Formula  Space group  Case  Functional  Remark  Result
Cu (copper)  Fm-3m, No. 225  lanthanum dissolved at low concentration  ML-r²SCAN  -  solution energy relative to the elemental solute 2.32 eV
Na16Ba6O  Im-3m  -  ML-r²SCAN  -  bulk modulus K 8.9 GPa
ScBr$_{3}$ (scandium tribromide)  R-3, No. 148  (10-11)-oriented surface, from the bulk band edges  ML-HSE06  -  E$_{vac}$ − E$_{VBM}$ 8.07 eV
Zr2Si on GaN(000-1)  -  -  ML-r²SCAN  -  interfacial energy per unit area (γ$_{int}$) -1.06 J/m²
(0001)-oriented Fe3 Ge7 La6 Pt3 surface  P6$_{3}$/mmc, No. 194  -  ML-r²SCAN  -  work function φ 2.68 eV
ordered HfTe$_{0.5}$Se$_{0.5}$  P-6m2, No. 187  -  ML-r²SCAN  -  E$_{form}$ -1.04 eV atom⁻¹
nickel ditelluride/monolayer tungsten diselenide  -  -  ML-r2SCAN+rVV10  -  work of separation without relaxation 0.30 J/m²
AlAs/In0.375Al0.3125Ga0.3125P on GaP(110)  -  -  ML-HSE06 with spin–orbit coupling  this method failed a lab check  band offset CBM(second layer) − CBM(first layer) 0.22 eV
amorphous Si47Al40La13 oxynitride with 10% N  -  -  ML-r²SCAN  a learned potential made the glass  energy of formation -2.90 eV atom⁻¹
amorphous Co44Si28B28 oxide  -  -  ML-r²SCAN  a learned potential made the glass  ε(0) 6.50
Ag7 O24 P8  P2, No. 3  neutral missing oxygen atom, O-rich  ML-r²SCAN  -  formation energy 2.03 eV
Tm2Pd12Ga5  R-3m  (0001) surface  ML-r²SCAN  -  surface energy γ 1.30 J/m²